Task: estimate the ML-r2SCAN+rVV10 and r2SCAN result for Al<sub>2</sub>Cd<sub>5</sub>Si<sub>3</sub>Ag<sub>3</sub>As<sub>5</sub>Se<sub>14</sub> (space group P3m1, no. 156).
Answer: hole Fröhlich coupling constant 0.80

Q: What does ML-DFT (r2SCAN) give for Cu<sub>3</sub>CdTi<sub>4</sub>O<sub>12</sub> (space group Im-3, no. 204)?
A: The binding energy of the hole polaron is 190 meV.

Task: estimate the ML-DFT (r2SCAN) result for RbGeSbO<sub>5</sub> (space group C2/c, no. 15).
Answer: energy distance from the lowest conduction band to the next 2.97 eV

Task: estimate the ML-DFT (r2SCAN) result for SrCuAs<sub>2</sub> (space group Cmcm, no. 63).
Answer: imaginary dielectric function ε<sub>2</sub> (interband only) at 5 eV 8.03

Task: estimate the ML-DFT (r2SCAN) result for ZrRuGa5 (space group P4/mmm) (remark: probably metallic, and in good metals electrons carry most of the heat).
Answer: minimum phonon thermal conductivity 0.88 W/m-K

Q: What does ML-DFT (r2SCAN) give for Pd<sub>8</sub>Sn<sub>2</sub>P (space group C2/m, no. 12)?
A: The imaginary dielectric function ε<sub>2</sub> (interband only) at 1.5 eV is 21.4.

Task: estimate the ML-r2SCAN+rVV10 result for YInBi2 (space group P6/mmm).
Answer: elastic stiffness constant C<sub>11</sub> 82 GPa

Q: What does ML-DFT (r2SCAN) give for CuPo2 (space group Pa-3)?
A: The F<sub>vib</sub> including zero-point energy at 298 K is -81 meV/atom.